Rough figures, taken from calculations and perturbed at random

approximate r2SCAN run on SiC, +1 state of interstitial Co, 3C, unpaired electrons: 2 finished: migration barrier (in all three dimensions) = 1.83 eV
approximate r2SCAN run on Al2O3, 0 state of Pt on interstitial sites, corundum (remark: r2SCAN's barrier changed by +0.32 eV from the smaller supercell to the larger, so it may not be converged in the cell's size) finished: rate-limiting migration barrier (in all three dimensions) = 1.33 eV
approximate HSE06 run on AlAs, Ni interstitial carrying total charge 0, zinc-blende finished: activation energy for migration (in all three dimensions) = 0.73 eV
approximate HSE06 run on LaAlO3, Cl_O–V_O complex [+3], rhombohedral (remark: The guest and the vacancy have formal charges of one sign, so they may repel, and be kept together only by the definition) finished: rate-limiting migration barrier (in all three dimensions) = 1.08 eV
approximate r2SCAN run on wurtzite AlN, mobile interstitial K, q = +1 (remark: r2SCAN's barrier changed by +0.34 eV from the smaller supercell to the larger, so it may not be converged in the cell's size) finished: migration barrier (within the (0 0 1) plane) = 0.77 eV
approximate r2SCAN run on rutile SnO2, +1 state of interstitial Cl atoms finished: hopping barrier for long-range diffusion (along [0 0 1]) = 0.62 eV
approximate r2SCAN run on GeO2 in P3121, S_O–V_O complex, q = +2, α-quartz finished: migration enthalpy (along [0 0 1]) = 2.92 eV